Compound; Symmetry; Theory; E_coh per atom [eV atom⁻¹]
La2Fe3Ir3B4; P2/m; ML-r2SCAN meta-GGA; 6.18
Mg4ZrCu5; Cmmm, #65; ML-r2SCAN meta-GGA; 3.27
Ru6RhSi4; P-6m2, #187; ML-r2SCAN meta-GGA; 6.06
CaHfSiSe5; Pbam; ML-r2SCAN meta-GGA; 4.51
La3IrGa; Pmmn, #59; ML-r2SCAN meta-GGA; 5.01
RuMnIn8; C222; ML-r2SCAN meta-GGA; 2.94
Nb2Ni2IrPtAl2; P-4m2, #115; ML-r2SCAN meta-GGA; 5.93
BaHgAl; P6_3mc, #186; ML-r2SCAN meta-GGA; 2.45
MgCa4O5; P2_1, #4; ML-r2SCAN meta-GGA; 5.53
Sc4As3Se; Cmmm, #65; ML-r2SCAN+rVV10; 5.32
KLiPbS2; C2/m, #12; ML-r2SCAN+rVV10; 3.43
Y2PaAs3P; P-3m1, #164; ML-r2SCAN meta-GGA; 5.21